Learned estimates of DFT results (not calculations)

| Formula | Space group | System | Functional | Result |
|---|---|---|---|---|
| Tl2(SeH)Cl | P21/m | - | ML-r2SCAN+rVV10 | r2SCAN-BTE orientationally averaged lattice thermal conductivity at 300 K in the isotopically pure limit 0.50 W m-1 K-1 |
| rhombohedral BeCO3 (beryllium carbonate) | R-3c | at 300 K | ML-r2SCAN meta-GGA | κL (isotopically pure) 20.4 W m-1 K-1 |
| monoclinic ordered CsBiTe0.875S0.125 | C2/c | at 300 K | ML-r2SCAN+rVV10 | κL (isotopically pure) 0.245 W m-1 K-1 |
| Sr3Ge2P4 | C2/c | at 300 K | ML-r2SCAN+rVV10 | κL (isotopically pure) 3.8 W m-1 K-1 |
| trigonal LaF3 (lanthanum trifluoride) | P-3m1 | at 300 K | ML-r2SCAN meta-GGA | κL (isotopically pure) 2.47 W m-1 K-1 |
| InSbAl2Se6 | R3 | temperature: 300 | ML-r2SCAN+rVV10 | r2SCAN-BTE orientationally averaged lattice thermal conductivity at 300 K in the isotopically pure limit 1.50 W m-1 K-1 |
| rhombohedral BaZnTeSe | R3m | - | ML-r2SCAN meta-GGA | r2SCAN-BTE orientationally averaged lattice thermal conductivity at 300 K in the isotopically pure limit 1.82 W m-1 K-1 |
| monoclinic C6H6N2O2S | P21/c | at 300 K | ML-r2SCAN+U | κL (isotopically pure) 1.50 W m-1 K-1 |
| monoclinic francium barium mercury fluoride Fr9Ba4Hg2F21 | P21 | temperature: 300 | ML-r2SCAN meta-GGA | r2SCAN-BTE orientationally averaged lattice thermal conductivity at 300 K in the isotopically pure limit 0.41 W m-1 K-1 |
| rhombohedral ordered K1.75Rb0.25ZnSe1.75S0.25 | R-3m | - | ML-r2SCAN+rVV10 | r2SCAN-BTE orientationally averaged lattice thermal conductivity at 300 K in the isotopically pure limit 0.88 W m-1 K-1 |
| triclinic Sr2V2Zn3Sb4Pd2O18 | P-1 | at 300 K | ML-r2SCAN meta-GGA | κL (isotopically pure) 2.06 W m-1 K-1 |
| orthorhombic ZnSO4 (zinc sulphate) | Cmcm | at 300 K | ML-r2SCAN meta-GGA | κL (isotopically pure) 3.3 W m-1 K-1 |